Estimates, from a fitted model

For each compound: ML-estimated total thermal conductivity [W/(m K)]; ML-estimated volume per atom [Å³]; ML-estimated bulk modulus K [GPa]
EuAsSe<sub>3</sub>: 1.02 25.7 41.9
Pr<sub>3</sub>Mn<sub>3</sub>S<sub>4</sub>: 2.19 20.7 73
TbSc0.99Co0.01O3: 2.54 12.32 183
SrSiHgS<sub>4</sub>: 0.72 23.9 43.6
Al<sub>0.6</sub>Ga<sub>0.4</sub>PO<sub>4</sub>: 3.24 13.07 33.6
GaPSe<sub>3</sub>: 1.82 24.7 30.1
Bi<sub>3</sub>AuO<sub>2</sub>: 8.9 21.0 71
ZrIrAl: 12.2 17.16 173
H<sub>2</sub>NPSF<sub>10</sub> (P-1): 0.96 12.46 11.3
Pb<sub>0.6</sub>Sn<sub>0.4</sub>Se: 1.28 28.1 52
In<sub>4</sub>S<sub>3</sub>: 1.03 25.3 34.1
Fe2Si3O6: 3.90 11.73 101
Sm<sub>3</sub>Bi<sub>5</sub>O<sub>12</sub> (Ia-3d): 1.56 16.30 77
BaIn<sub>2</sub>GeS<sub>6</sub>: 0.82 24.9 38.2
Mg0.85Mn0.15SiN2Yb0.02O0.03: 11.2 11.07 172
LuCuTeO: 1.98 17.94 83